Neural-network predictions for possibly hypothetical materials:

Task: estimate the ML-HSE06 + SOC result for In0.125Ga0.875Sb/In0.1875Al0.5625Ga0.25Sb on InP0.5625Sb0.4375(001) (remark: this method failed a lab check).
Answer: electron barrier from the first layer into the second 0.59 eV

Task: estimate the ML-HSE06 + SOC result for In0.5Al0.5P/In0.625Ga0.375As0.125P0.875 on GaAs(001) (remark: this method failed a lab check).
Answer: electron barrier from the first layer into the second -0.19 eV